tetragonal GaAu₅La (space group P4/mmm, tetragonal) | ML-r²SCAN | stiffness coefficient c11: 136 GPa